Estimates from a network trained on simulations for possibly hypothetical materials

Cs3SbS4 (Pnma) by ML-r2SCAN+rVV10 → estimated electronic band gap 2.69 eV
AuRh<sub>2</sub>Ba<sub>6</sub> (#12) by ML-r2SCAN+rVV10 → estimated electronic band gap 0.00 eV
Re<sub>4</sub>TiTa<sub>3</sub>Zr<sub>3</sub>C (#213) by ML-DFT (r2SCAN) → estimated electronic band gap 0.00 eV
Mg<sub>4</sub>Hf<sub>7</sub>CaSr<sub>2</sub>O<sub>21</sub> (#164) by ML-DFT (r2SCAN) → estimated electronic band gap 4.40 eV